# A fitted model's guesses for real and hypothetical materials

1. Bi4Te3 in P21/c, no. 14: ML-vdW-DF-cx estimated energy gap 0.00 eV